film of PtSn4 on InGaAs2(110) by ML-r2SCAN meta-GGA → interface energy 0.59 J/m²
diamond-structured C(111)–Be(0001) interface by ML-r²SCAN+rVV10 (remark: this method failed a lab check) → work of separation 1.08 J/m²
InAs/In0.5625Al0.4375As0.75P0.25 interface on Al0.6875Ga0.3125P(001) by ML-HSE06 + SOC (remark: this method failed a lab check) → electron barrier from the first layer into the second 0.62 eV
(02-21) trigonal GaSe3 surface in P-3m1, No. 164 by ML-r²SCAN+rVV10 → work function 5.24 eV
cubic Au in Fm-3m, No. 225, single germanium impurity atom by ML-r2SCAN meta-GGA → heat of solution from its element 0.65 eV
triclinic Li2Ca5Si5O16 in P1, No. 1 by ML-r²SCAN+U → predicted band gap 5.34 eV
(100) monoclinic Li6Np2Sn5TeS12 surface in C2, No. 5 by ML-r²SCAN+D4 → ionization potential 4.85 eV
Os(0001) on BaO-ended BaZrO3(001) (cubic perovskite structure) by ML-r²SCAN+rVV10 with HSE06 band edges → electron barrier 2.42 eV
InxGa1−xAs (x = 0.25)/AlAs0.3125P0.4375Sb0.25 interface on InP(001) by ML-HSE06 + SOC (remark: this method failed a lab check) → electron barrier from the first layer into the second 0.43 eV
Cd5Sn3TePbS8 in Pmn21 by ML-r²SCAN+rVV10 → hole mass 0.61 m_e
BaLaGaO4 in I4mm, at 300 K by ML-r2SCAN meta-GGA → isotopically pure lattice thermal conductivity 4.1 W/(m K)
Sn(100) on Sn-ended CaSnO3(010) (orthorhombic perovskite structure) by ML-r²SCAN+rVV10 with HSE06 band edges → electron barrier 1.14 eV
orthorhombic Ba3Sr3Tm8O18 in Cmc21, No. 36 by ML-GW (G0W0 from r²SCAN) (remark: 4f levels left out) → predicted band gap 5.40 eV
tetragonal Ag2InAlSe4 in I-4, No. 82, Sc replacing In (Sc_{In}), under the most favorable growth conditions for the defect by ML-r²SCAN+rVV10 with HSE06 band edges (remark: further charges may be stable) → formation energy with Fermi level in mid gap 0.50 eV
cubic La2Th2O7 in Fd-3m, No. 227 by ML-HSE06 hybrid DFT → predicted band gap 5.32 eV
(010) monoclinic NdV3O9 surface in P21/m, No. 11, from the bulk band edges by ML-r2SCAN meta-GGA (remark: 4f levels left out) → ionization potential 8.10 eV
ScRh3 on CdS(10-10) by ML-r²SCAN with HSE06 band edges (remark: this method failed a lab check) → electron barrier -0.01 eV
Co0.56Ni0.27Mo0.07P0.1 amorphous alloy by ML-r2SCAN meta-GGA (remark: a learned potential made the glass) → formation energy 0.01 eV/atom
amorphous Si51K41B8 oxide by ML-r²SCAN+rVV10 (remark: a learned potential made the glass) → formation energy -2.73 eV/atom
a-Si0.29As0.19S0.52 by ML-HSE06 hybrid DFT (remark: a learned potential made the glass) → predicted gap without tail states 3.05 eV
LaBiZnO4 in P-1, neutral O vacancy, O-rich by ML-r2SCAN meta-GGA → formation energy 3.68 eV
rhombohedral ScGeS3 in R-3, No. 148 by ML-r2SCAN meta-GGA → electronic permittivity 6.71
Ti6V2Zn3O19 in Cmcm by ML-r²SCAN+U → predicted band gap 1.42 eV
orthorhombic Ti2Rh3Pd3 in Pmmm, No. 47 by ML-r2SCAN meta-GGA → shear modulus 109 GPa